Approximate values: calculated results with some random noise added.

Estimated ΔE<sub>seg</sub> (deepest site) for Ir in Ti at 550 K (approximate r2SCAN): -0.5 eV.
For the VBO (Cd<sub>0.5625</sub>Mg<sub>0.4375</sub>Te − Hg<sub>0.5</sub>Cd<sub>0.5</sub>Se<sub>0.1875</sub>Te<sub>0.8125</sub>) of the Cd<sub>x</sub>Mg<sub>1−x</sub>Te (x = 0.5625)/Hg<sub>0.5</sub>Cd<sub>0.5</sub>Se<sub>0.1875</sub>Te<sub>0.8125</sub> heterojunction on CdTe(001), approximate HSE06 + spin-orbit coupling yields -0.45 eV.
When a Sn-for-Ga substitution adjacent to a missing In atom (SnGa–VIn) in indium gallium zinc oxide (InGaZnO<sub>4</sub>) (#10, modeled as an ordered alloy) (remark: the host may rearrange around Sn_Ga–v_In(+1); Sn_Ga–v_In(0) can rearrange into a lower defect; Sn_Ga–v_In can rearrange into a lower defect) is treated with approximate HSE06, the metastable transition level ε(0/+) measured down from the CBM is 1.43 eV.
Approximate HSE06 | an Y-for-Hf substitution adjacent to a Zr-for-Hf substitution (YHf–ZrHf) in hafnium oxide (HfO<sub>2</sub>) (#29) | binding energy (neutral pair from neutral constituents, isolated defects minus complex) | about 0.0 eV
Within the approximate r2SCAN approximation, the interfacial segregation energy relative to bulk In<sub>0.5</sub>Ga<sub>0.5</sub>P for the Cd-for-Ga or Cd-for-In substitution at the heterointerface of In<sub>0.5</sub>Ga<sub>0.5</sub>P on (001)-oriented GaAs (impurity sheet density 0.78×10¹⁴ cm⁻²) takes the value about -0.16 eV.
For the CBO (LaAlO<sub>3</sub> − RuSb<sub>2</sub>) for LaAlO<sub>3</sub>(10-14) (R-3c)/RuSb<sub>2</sub>(110) (Pnnm), the approximate r2SCAN+rVV10 with HSE06 band edges value is 1.68 eV.
With exchange and correlation described by approximate r2SCAN, the E(interstitial in Si interior) − E(main interface site) for interstitial Na at the Si/Si<sub>0.75</sub>Ge<sub>0.25</sub>(001) interface (impurity sheet density 1.66×10¹⁴ cm⁻²) (remark: the alloy is an ordered stand-in) is 0.1 eV.
We report the approximate r2SCAN E<sub>seg</sub> per defect for the Cu Σ13(320) GB with interstitial S at site 1 as about -1.23 eV.
For the energy change on moving the impurity from the main interface site to the Al site in the bulk of In<sub>0.5</sub>Al<sub>0.5</sub>As for the Fe-for-Al or Fe-for-In substitution at the heterointerface of In<sub>0.5</sub>Al<sub>0.5</sub>As on (001)-oriented InP (impurity sheet density 1.43×10¹⁴ cm⁻²), the approximate r2SCAN value is about 0.1 eV.
The VBO (phosphorene − ZnPS<sub>3</sub>) that approximate r2SCAN+rVV10 with HSE06 band edges assigns to ZnPS3 on phosphorene (remark: this method failed a lab check: barrier for holes) is 1.52 eV.
For reference, the approximate r2SCAN+rVV10 W<sub>ad</sub> (unrelaxed) for the Ag(111)–1L-PtTe<sub>2</sub> interface is about 0.94 J m-2.
We consider substitutional Se adjacent to a F interstitial (Se<sub>Si</sub>–F<sub>i</sub>) in c-Si, for which the approximate HSE06 binding energy (neutral pair from neutral constituents, isolated defects minus complex) is 2.0 eV.
We report the approximate r2SCAN binding energy (F<sub>O</sub><sup>+</sup> + F<sub>i</sub><sup>-</sup> → (F<sub>O</sub>–F<sub>i</sub>)<sup>0</sup>, isolated defects minus complex) for a F-for-O substitution adjacent to a F interstitial (F<sub>O</sub>–F<sub>i</sub>) in indium gallium zinc oxide (InGaZnO<sub>4</sub>) (#10, modeled as an ordered alloy) (remark: F_i can rearrange into a lower defect) as 0.70 eV.
The approximate r2SCAN+rVV10 with HSE06 band edges data give the p-type Schottky barrier for Bi<sub>2</sub>Ru<sub>2</sub>O<sub>7</sub>(111) (Fd-3m)/Ag<sub>3</sub>PS<sub>4</sub>(010) (Pmn2<sub>1</sub>) (remark: this method failed a lab check: a barrier's change between two metals on one substrate) as 1.44 eV.
Density functional theory with approximate HSE06 puts the transition level ε(−/+) measured down from the CBM for a H interstitial adjacent to an O interstitial (H<sub>i</sub>–O<sub>i</sub>) in cubic Y<sub>2</sub>O<sub>3</sub> (#206) at 3.8 eV.
When an Al-for-Hf substitution adjacent to a Cu interstitial (Al<sub>Hf</sub>–Cu<sub>i</sub>) in baddeleyite-type HfO<sub>2</sub> is treated with approximate r2SCAN, the transition level ε(2−/0) measured from the VBM is 4.8 eV.
The entry for Pmn21 Ag3PSe4(010) on Fm-3m SrF2(111) records the approximate r2SCAN+rVV10 work of separation W<sub>sep</sub> as 0.71 J m-2.
